1. Al₁₇Ge₆Te₇₇ glass: ML-r2SCAN+rVV10 (remark: a learned potential made the glass) volumetric mass density 5.21 g/cc
2. NbSi₄Pd₃Ru₂ (space group No. 12): ML-HSE06 predicted band-gap energy 0.00 eV
3. crystalline ZrC/a-HfSiO₄ interface, with 2 interfacial O atoms per nm²: ML-r2SCAN (remark: a learned potential made the glass; this method failed a lab check) eWF 3.84 eV
4. DyNiGe₂(131) surface (space group No. 63): an ML model of the study of adsorption in HSE06 (starting from r2SCAN's structures) HSE06 adsorption energy of OH -1.01 eV
5. 90.4SiO₂–5.3B₂O₃–3.2ZnO–1.1K₂O glass (mol%): ML-r2SCAN with HSE06's shift (remark: a learned potential made the glass; this method failed a lab check) predicted optical band gap (Tauc) 7.36 eV
6. P4/mmm TiAl(110) on Ibam Ba2ZnAs2(010): ML-r2SCAN+rVV10 with HSE06 band edges (remark: this method failed a lab check) barrier height Φ_Bn 0.20 eV
7. CuYMo2N4 (space group Cmmm): ML-r2SCAN shear modulus 113 GPa
8. Ti₅Si₄ (space group No. 92), neutral silicon vacancy, at the Si-rich extreme: ML-r2SCAN defect formation enthalpy ΔH_f 3.28 eV